Machine-learned estimates follow: all values approximate what the named method would give, and none is a calculation or measurement. Some random noise has been added.

For one Ag atom in an interstitial position trapped by a vacant site bordered by three S in substitutional positions in diamond-cubic germanium (Fd3̄m, #227), the attachment energy (one extra neutral interstitial joining a neutral cluster, positive if bound) at the ML-predicted DFT-HSE06 level of theory is 2.7 eV.
Estimated best-site segregation energy for the Ti3Au (relaxed from COD 1510314)/silicon(001) interface with In on a host lattice site (remark: an idealized interface) (ML-predicted DFT-r2SCAN): -1.77 eV.
For antimony(0001) deposited over O at a dose of 1.2e15 cm^-2 on Si-ended pentatungsten trisilicide (110) (remark: this method has passed no lab check, and failed one on pairs that react), ML-predicted r2SCAN+rVV10 gives the film-substrate work of separation (including relaxation, with the impurity remaining on the surface where it is more stable) as 0.4 J/m^2.
What does ML-predicted DFT-r2SCAN give for the work of separation (relaxed separated slabs minus the joined interface, per unit area, with the impurity on its preferred side) of an interface holding 3/4 ML of P between nickel(111) and zirconium silicate (101) (remark: not checked against measurements)? 0.2 J/m^2.
The work of separation after relaxation that ML-predicted DFT-r2SCAN assigns to the antimony(0001)/PdCoO2(01-12) interface after the addition of 0.38 ML of H (remark: not checked against measurements) is about 0.5 J/m^2.
For reference, the ML-predicted DFT-r2SCAN best-site segregation energy for C substituting for Ge at the boundary between germanium(110) and a film of ytterbium (remark: an idealized interface) is -0.68 eV.
The binding energy (positive if they attract) (between neutral defects) obtained with ML-predicted DFT-HSE06 for the (P_Zn–Agᵢ) defect complex in B4 ZnO is about 0.4 eV.
The solute segregation energy (energy with the dopant at its preferred interface site less that with it in the semiconductor) for interstitial Co at the boundary between germanium(001) and a film of amorphous gallium oxide (remark: an idealized interface; a learned potential made the glass), according to ML-predicted DFT-r2SCAN, is -1.1 eV.
Checked the ML-predicted DFT-HSE06 Eb (energy cost of separating the pair) for neutral pair from neutral constituents for an interstitial H atom adjacent to an interstitial Na atom in zinc blende SiGe (an ordered alloy) and got 1.04 eV.
System: a pair made of an Y-for-In substitution and a vanadium interstitial defect in indium phosphide (InP); functional: ML-predicted DFT-HSE06; pair binding energy (positive means attraction) for neutral pair from neutral constituents: 0.4 eV.
For antimony(0001) bonded to yttrium hexaboride (111) with H impurities at 1.4e15 cm⁻² in between (remark: not checked against measurements), the relaxed interfacial work of separation expected from ML-predicted DFT-r2SCAN is 0.0 J/m^2.
Within the ML-predicted DFT-HSE06 approximation, the complex binding energy (positive means attraction) for neutral defects for the boron-sulfur pair (B_Ge–S_i) in zinc-blende SiGe (F-43m, #216, alloy with ordered site occupancy) takes the value 1.0 eV.
This section concerns interstitial Na at the lutetium/silicon(111) interface (remark: an idealized interface), whose dopant segregation energy in ML-predicted DFT-r2SCAN is -0.7 eV.
